Estimates from a network trained on simulations

At the ML-r2SCAN level, KY(CO3)2 (C2/c) shows an effective mass of electrons of 1.3 m_e. According to ML-r2SCAN, CsTaGeCO5 (P-42m) has an effective mass of electrons of 1.7 m_e.